Crystal; Space group; System; Functional; Result
Ag2HgSiS4 (110); No. 33; -; an ML model of the study of adsorption in HSE06+D4 (starting from r²SCAN+rVV10's structures); sulfur adsorption energy E_ads at the HSE06-D4 level 0.8 eV
Ag2GaGeS4 (001); No. 82; -; ML-RPBE; energy of adsorption of CO (GGA-RPBE) -0.2 eV
AgZnAl (100); No. 11; -; ML-RPBE; energy of adsorption of CH3 (GGA-RPBE) 1.0 eV
TaCoRuZn; F-43m; (100) surface; ML-BEEF-vdW, on RPBE's structures; ΔE_ads of O* (DFT, BEEF-vdW) -1.6 eV
BiPdTe (100); No. 198; -; ML-RPBE; DFT (RPBE) adsorption energy for H* 0.3 eV
RuNiC (210); No. 62; -; ML-DFT (r2SCAN); r2SCAN-calculated adsorption energy E_ads for CH3 0.2 eV
SrMg7Zn5 (010); No. 44; -; ML-DFT (r2SCAN); r2SCAN-calculated adsorption energy E_ads for NH3 -0.9 eV
Sc3Ag2Al4; C2/m; (131) surface; ML-DFT (r2SCAN); r²SCAN ΔE_ads(H) -0.8 eV
Zn9O2N4; P-3c1; (11-23) surface; an ML model of the study of adsorption in HSE06 (starting from r²SCAN+rVV10's structures); E_ads(S) from HSE06 -0.7 eV
Ni2AuAs; P63/mmc; (20-21) surface; an ML model of the study of adsorption in HSE06 (starting from r²SCAN's structures); E_ads(H) from HSE06 -0.5 eV
LaPt5Ga2; Immm; (001) surface; ML-RPBE; energy of adsorption of CO (GGA-RPBE) -1.2 eV
KSCAs (011); No. 62; -; an ML model of the study of adsorption in HSE06 (starting from r²SCAN's structures); OH adsorption energy (HSE06) 1.2 eV
K2Ir2Pt2GaSb3 (010); No. 5; -; an ML model of the study of adsorption in HSE06+D4 (starting from r²SCAN+rVV10's structures); E_ads of CO (HSE06+D4) -0.9 eV
YZrO2 (10-14); No. 166; -; ML-RPBE; DFT (RPBE) adsorption energy for N* -2.1 eV
SmMo2Pb (100); No. 51; -; ML-RPBE; energy of adsorption of CH3 (GGA-RPBE) 0.3 eV
Ba3In11SnAu (0001); No. 147; -; ML-DFT (r2SCAN); r2SCAN-calculated adsorption energy E_ads for CO -0.5 eV
YV2Ge2 (105); No. 139; -; ML-RPBE; DFT (RPBE) adsorption energy for H* -0.5 eV
Zr3Ga4 (001); No. 63; -; an ML model of the study of adsorption in HSE06 (starting from r²SCAN's structures); E_ads(H) from HSE06 -0.7 eV
Ca2BeZn3P4; C2/m; (001) surface; ML-RPBE; DFT (RPBE) adsorption energy for S* -0.2 eV
Mg2CdSb6 (100); No. 98; -; ML-BEEF-vdW, on RPBE's structures; ΔE_ads of H* (DFT, BEEF-vdW) 0.4 eV
V3Al2Ge; P4132; (110) surface; ML-RPBE; DFT (RPBE) adsorption energy for H* -0.8 eV
W2CoSi2 (101); No. 71; -; ML-RPBE; DFT (RPBE) adsorption energy for H* -0.6 eV
Y2MnN3 (001); No. 139; -; ML-DFT (r2SCAN); r²SCAN ΔE_ads(H) -0.4 eV
Zn3Ru2 (10-17); No. 166; -; ML-DFT (r2SCAN); r²SCAN ΔE_ads(H) -0.6 eV